# Values estimated by a neural network (not first-principles results)

Crystal; Space group; Method; Valence band maximum below the vacuum level [eV]
Cr2ScYO8 (001); F222; ML-r2SCAN+U; 5.87